Task: estimate the ML-r²SCAN+U result for NaNiPO4 (R-3).
Answer: single-crystal elastic constant C11 176 GPa

Q: What does ML-r²SCAN give for Ta2Mn3Al4FeNi16 (P63/mmc)?
A: The single-crystal elastic constant C11 is 329 GPa.

Task: estimate the ML-r²SCAN result for rhombohedral Sc10TaNb5Si10 (#166).
Answer: single-crystal elastic constant C11 244 GPa

Task: estimate the ML-r²SCAN result for BaGe4O9 (Pnc2).
Answer: single-crystal elastic constant C11 170 GPa

Q: What does ML-r²SCAN give for Ba8B7O24 (P1)?
A: The single-crystal elastic constant C11 is 97 GPa.

Q: What does ML-r²SCAN give for orthorhombic DyCuPO (#19)?
A: The single-crystal elastic constant C11 is 182 GPa.

Task: estimate the ML-r²SCAN+rVV10 result for rhombohedral La8S3Te4Se (#166).
Answer: single-crystal elastic constant C11 116 GPa

Q: What does ML-r²SCAN give for rhombohedral K2SrMo2O8 (#166)?
A: The single-crystal elastic constant C11 is 69 GPa.

Task: estimate the ML-r²SCAN+rVV10 result for rhombohedral Ac2YTe2Au3Se3S (#160).
Answer: single-crystal elastic constant C11 87 GPa

Task: estimate the ML-r²SCAN result for Lu3Co3SiAs2 (P-62m).
Answer: single-crystal elastic constant C11 221 GPa

Q: What does ML-r²SCAN give for orthorhombic DyCrMo2 (#63)?
A: The single-crystal elastic constant C11 is 199 GPa.

Q: What does ML-r²SCAN give for NbVWMo3 (P-43m)?
A: The single-crystal elastic constant C11 is 428 GPa.

Task: estimate the ML-r²SCAN result for tetragonal PtRh2Au3 (#125).
Answer: single-crystal elastic constant C11 276 GPa

Task: estimate the ML-r²SCAN result for tetragonal As8Pt (#139).
Answer: single-crystal elastic constant C11 171 GPa

Task: estimate the ML-r²SCAN result for trigonal InB2O4(OH) (#144).
Answer: single-crystal elastic constant C11 287 GPa

Q: What does ML-r²SCAN+rVV10 give for BaRhCuGe (R3m)?
A: The single-crystal elastic constant C11 is 158 GPa.